A fitted model's guesses for possibly hypothetical materials.

ML-r²SCAN+rVV10 run on BaPtGa₂ in Cmcm, No. 63 finished: minimum unscreened plasma energy over polarizations = 3.05 eV
ML-r2SCAN meta-GGA run on Mg₄Pd₃Pt₇Rh₅ in P3m1, No. 156 finished: minimum unscreened plasma energy over polarizations = 2.79 eV
ML-r2SCAN meta-GGA run on LaNdB8Pt8 in I4/m finished: minimum unscreened plasma energy over polarizations = 2.52 eV
ML-r2SCAN meta-GGA run on La₂RhPtSn₄ in Amm2, No. 38 finished: minimum unscreened plasma energy over polarizations = 2.77 eV